Approximate values from a learned model for materials that may not exist:

1. CaIn₃Mn₄Sr₂ in P4̄m2: ML-r2SCAN predicted Eg 0.00 eV
2. CaCuAg₂Ba₂F₁₄ in C2/c: ML-r2SCAN predicted Eg 0.54 eV
3. Sr10As2Se7 in C2/m: ML-r2SCAN predicted Eg 1.30 eV
4. MnP₄C₄ in P6₃/mmc: ML-r2SCAN predicted Eg 0.09 eV